Estimated by a model fitted to DFT

formula & system & functional & result \\
\hline
polar orthorhombic HfO2 & As_O-K_i complex & ML-estimated HSE06 & binding energy (positive if they attract) (Fermi level at the conduction band's bottom) 0.48 eV \\
3C-SiC & 1NN complex of an extra Li atom between lattice sites with a single Si vacancy & ML-estimated HSE06 & complex binding energy with E_F at the valence band's top 0.93 eV \\